| Crystal | Theory | W$_{ad}$ (unrelaxed) [J m-2] |
|---|---|---|
| monolayer BiOCl on Pd(110) | ML-r2SCAN+rVV10 | 0.83 |